Surrogate-model predictions

| Crystal | Space group | Case | Method | Remark | Result |
|---|---|---|---|---|---|
| α-Al2O3 | - | interstitial Ni beside interstitial Cr | ML-HSE06 | shallow levels aren't counted | transition level above valence band (-1/-2) 7.92 eV |
| cubic BN | - | Be on the B sublattice and a single Cl atom replacing N side by side | ML-predicted HSE06 | shallow levels aren't counted | +1/-1 thermodynamic level (from VBM) 5.61 eV |
| monoclinic HfO2 | - | complex of cadmium in place of one hafnium atom and the oxygen vacancy | estimated HSE06 | shallow levels aren't counted | location of ε(+2/0) above the valence band edge 0.7 eV |
| zinc-blende GaAs | F-43m | Cl_As substitution next to a N interstitial | ML-HSE06 | shallow levels aren't counted | position of the +1/-1 level above the VBM 1.3 eV |
| alpha-GaN | - | As substituting for N paired with Re substituting for Ga | ML-predicted HSE06 | shallow levels aren't counted | energy of the +3/+2 transition above the valence band top 0.62 eV |
| wurtzite ZnO | - | N_i interstitial beside a P atom occupying an O site | ML-predicted HSE06 | shallow levels aren't counted | transition level above valence band (+1/0) 1.49 eV |
| monoclinic ZrO2 | - | Sr_Zr substitutional defect with Lu on the Zr sublattice as its nearest neighbour | ML-predicted HSE06 | shallow levels aren't counted | 0/-1 ionization level above the VBM 0.83 eV |
| 2H-AlN | - | 1NN complex of substitutional Be on the Al site with Sc on the Al sublattice | estimated HSE06 | shallow levels aren't counted | ε(0/-1) referenced to the valence band edge 1.04 eV |
| SiGe, ordered as zinc blende (the real alloy is random) | - | N atom occupying a Si site paired with a F interstitial | ML-HSE06 | shallow levels aren't counted | (0/-1) level measured from the valence band maximum 0.99 eV |
| ZrSiO4 | I41/amd | complex of a germanium atom occupying a silicon site and magnesium in place of one silicon atom | ML-HSE06 | shallow levels aren't counted | transition level above valence band (+2/+1) 0.18 eV |
| β-Si3N4 | P63/m | B_Si-V_Si complex | estimated HSE06 | shallow levels aren't counted | 0/-1 level relative to the VBM 1.34 eV |
| zinc-blende ZnS | - | nearest-neighbor pair of an extra, interstitial Be atom and a Mo atom occupying a Zn site | surrogate HSE06 | shallow levels aren't counted | ε(+1/0) − E_V 2.59 eV |
| diamond cubic Si | - | Au-on-Si substitution adjacent to an extra Cl atom between lattice sites | ML-HSE06 | shallow levels aren't counted | +2/+1 ionization level above the VBM 0.01 eV |
| hafnon, HfSiO4 | - | nearest-neighbor pair of substitutional Cu on the Hf sublattice and C in place of one Si atom | estimated HSE06 | shallow levels aren't counted | E(0/-1) − E_VBM 1.36 eV |
| beta-Ga2O3 | - | Fe_i-H_i complex | surrogate HSE06 | shallow levels aren't counted | +2/+1 thermodynamic level (from VBM) 3.16 eV |
| fluorite CeO2 | - | La_Ce-Mo_Ce pair | ML-HSE06 | shallow levels aren't counted | +2/+1 level relative to the VBM 0.48 eV |
| HfZrO4 | Pc | In on the Hf sublattice directly beside substitutional Ti on the Hf site, an ordered alloy | estimated HSE06 | shallow levels aren't counted | E(+1/0) − E_VBM 0.63 eV |
| diamond | - | 1NN complex of Ge at a site normally held by C with the V_C defect | surrogate HSE06 | shallow levels aren't counted | E(-1/-2) − E_VBM 3.04 eV |
| α-quartz SiO2 | - | Sn occupying one Si site immediately neighbouring the O monovacancy | estimated HSE06 | shallow levels aren't counted | ε(-1/-2) referenced to the valence band edge 7.49 eV |
| 3C-SiC | - | complex of substitutional Ag on the C sublattice and a Na_i interstitial | estimated HSE06 | shallow levels aren't counted | 0/-1 level, VBM-referenced 1.31 eV |
| hexagonal La2O3 | - | C_La-Na_La complex | estimated HSE06 | shallow levels aren't counted | thermodynamic -1/-3 level above the valence band 4.25 eV |
| rhombohedral LaAlO3 | R-3c | single Ga atom replacing O as a nearest neighbour of a single Sc atom replacing Al | estimated HSE06 | shallow levels aren't counted | position of the +1/0 level above the VBM 2.97 eV |
| cubic Y2O3 | - | nearest-neighbor pair of a V_Y vacancy and Ni substituting for Y | ML-estimated HSE06 | shallow levels aren't counted | transition level above valence band (-1/-2) 2.01 eV |
| litharge-type SnO | - | nearest-neighbor pair of Y replacing a Sn atom and a Fe atom occupying a Sn site | estimated HSE06 | shallow levels aren't counted | thermodynamic charge transition level (+2/+1) from the valence band 0.12 eV |